Estimates, from a fitted model

# ML-estimated work function [eV]; ML-estimated volume per atom [Å³ per atom]; ML-estimated modulus of rigidity [GPa]; ML-estimated thermal conductivity λ [W/(m K)]; ML-estimated indentation hardness [GPa]
Mg4Ga2Ni, 3.8 18.19 32.6 40.9 4.3
Hf5Bi4, 4.1 23.6 42.5 4.61 2.9
ZnS0.98Te0.02 (P63mc), 5.3 20.0 32.3 10.9 2.0
PdMnO2, 4.8 11.77 56 36.9 6.8
Rb2CI6, 4.7 41.0 4.28 0.499 0.58
SbAsS4, 5.0 24.0 13.6 1.54 0.9
La0.09Sr0.91B6, 3.0 10.65 114 20.0 29
PdSe3, 5.2 21.8 19.0 3.76 1.8
Ba0.62Sr0.38TiO3, 4.3 12.46 84 3.77 7.2
CaMn6, 3.4 15.50 49.4 5.1 4.6
V5B6, 4.2 8.84 228 81 25
ScCoO3, 5.1 9.44 109 7.3 14
Ce2SmAlAu, 2.8 27.5 24.2 3.60 2.9
Pb(SbS2)2, 4.9 24.7 15.9 0.83 0.74
GaSnTe, 4.6 30.6 17.4 6.3 1.5
BaScAgS3, 4.2 22.5 32.6 1.10 2.5
SnTa2Te4, 4.4 27.6 27.0 1.37 2.1
Gd12Co5Hg, 3.1 25.2 19.0 2.74 2.2
AgH8C2S2ClO4, 5.2 11.80 6.6 0.78 0.9
PrB5.83O0.04, 3.0 10.11 109 69 25
CdY2O4, 4.1 14.94 51 4.99 6.5
TlBi3O6, 4.9 16.41 30.5 1.05 3.4
scandium oxyiodide, 4.5 22.6 24.4 4.04 3.6
ScSi3, 4.5 15.98 70 29.6 6.3
CuC2H6, 4.8 8.44 10.8 6.0 1.8
Zn2N (R-3m), 4.6 12.44 46.5 20.2 4.0